According to ML-DFT-r2SCAN, AlBa on amorphous Al2O3 with 2 O/nm² between them (remark: a learned potential made the glass; this method failed a lab check) has an effective work function of 3.18 eV. At the ML-DFT-r2SCAN level, neutral V_Cu in Cu4B6O13 (#217) (Cu-rich regime) shows a formation energy of 3.52 eV. At the ML-DFT-r2SCAN level, ordered Ge0.5Sn0.5N (#33) (temperature: 300) shows a mean lattice thermal conductivity with one isotope of each element at 300 K by the Boltzmann equation in r2SCAN of 23.8 W/(m K). At the ML-DFT-r2SCAN level, CsRbSc2Co2S6 (P21/m) shows a hole mass of 3.6 m_e. According to ML-DFT-HSE06, In6Sr4O13 (#217) has an estimated band gap of 2.84 eV. At the ML model of a learned potential level, melt-quenched amorphous SrO-SiO2-Ta2O5 (molar ratio 73.3:22:4.7) shows a density of 4.50 g/cm³. According to ML-DFT-r2SCAN, Ba2PtZn3 (Fmmm) has an estimated band gap of 0.00 eV. At the ML-DFT-r2SCAN level, V2P4WO18 (#215) shows a shear modulus of 44.4 GPa. According to ML-r2SCAN with HSE06's shift, amorphous Ge33Se31S36 (remark: a learned potential made the glass; this method failed a lab check) has an estimated Tauc gap of 1.82 eV. According to ML-DFT-r2SCAN, largely disordered MgMo on amorphous HfO2 (remark: a learned potential made the glass; this method failed a lab check) has an effective work function of 3.46 eV. According to an ML model of a dielectric-dependent hybrid+SOC, the junction between AgSb0.75Ta0.25O3 and SrTiO3 on a (001) SrSn0.5Ti0.5O3 substrate (remark: this method failed a lab check) has an electron barrier from the first layer into the second of 1.09 eV. At the ML-DFT-r2SCAN level, Zr2CAs (#15) shows a shear modulus of 103 GPa. According to ML-DFT-r2SCAN, the (11-20) surface of Ti2Ta2Ru3 (P6/mmm) has a work function of 4.43 eV. According to ML-DFT-r2SCAN, the Ni(B) alloy at 650 K has a free energy of segregation to grain boundaries of -1.61 eV. At the ML-r2SCAN+rVV10 with HSE06 band edges level, K_i in HoKS2 (#166) (remark: further charges may be stable; 4f levels left out) shows a transition level above valence band (+1/0) of 3.17 eV. According to ML-r2SCAN+rVV10, P14H14FeN10 (#14) has a hole mass of 14.2 m_e. According to ML-DFT-r2SCAN, neutral V_Cd in CuGaCd6Ba6 (#22) (Cd-rich regime) has a formation energy of 0.64 eV. At the ML-r2SCAN+rVV10 level, amorphous Sn56In23Ge21 oxide (remark: a learned potential made the glass) shows a formation energy of -1.74 eV/atom. According to ML-DFT-r2SCAN, WTi2HfO8 (#63) has a shear modulus of 103 GPa. At the ML model of a dielectric-dependent hybrid+SOC level, the junction between La0.5Bi0.5Al0.75In0.25O3 and BaTiO3 on a (001) SrTiO3 substrate (remark: this method failed a lab check) shows a hole barrier from the first layer into the second of 0.17 eV. At the ML-r2SCAN+rVV10 with HSE06 band edges level, BiO2 (11-1) (C2/c) with an InGaO3 (11-20) (P6_3/mmc) overlayer shows a valence offset (film less substrate) of 0.17 eV. At the ML-DFT-r2SCAN level, Mn3V17Ga4Si12Ge3 (Cmmm) shows a mean linear thermal expansion at 300 K of 9.8 ppm/K. At the ML-DFT-r2SCAN level, the amorphous SiO2/HfO2 interface modified by an oxide layer of 75 at.% Be and 25 at.% Mo on a cation basis (remark: a learned potential made the glass; this method failed a lab check; the HfO2 is largely crystalline) shows a threshold shift of 0.077 V. According to ML-HSE06 with spin-orbit coupling where it matters, over all directions, CaMgGe2O6 (C2/c) has an electron effective mass of 0.41 m_e. According to ML-r2SCAN+rVV10, BaAl2O4 (0001) (P6_322)/Ta5N6 (0001) (P6_3/mcm) (remark: this method failed a lab check) has a work of separation of 2.77 J/m². At the ML-DFT-r2SCAN level, AgPtPd4 (#70) shows a plasma frequency of 4.78 eV. At the ML-DFT-r2SCAN level, NaSbBr6 (#148) shows a static dielectric constant of 6.8. At the ML model of a learned potential level, amorphous Al50Si43Y7 oxide shows a density of 2.72 g/cm³. According to ML-DFT-r2SCAN, BeZn3Se4 (#160) has a mean lattice thermal conductivity with one isotope of each element at 300 K by the Boltzmann equation in r2SCAN of 15.8 W/(m K). At the ML model of a dielectric-dependent hybrid+SOC level, PbHf0.75Sn0.25O3/SrSnO3 on NdScO3(001) (remark: this method failed a lab check) shows an electron barrier from the first layer into the second of -0.28 eV. At the ML-DFT-r2SCAN level, TiPtBa2O6 (#225) (for T = 300 K) shows an isotopically pure lattice thermal conductivity of 8.4 W/(m K). At the ML-DFT-r2SCAN level, Se in Al at 550 K shows a free energy of segregation to grain boundaries of -0.91 eV.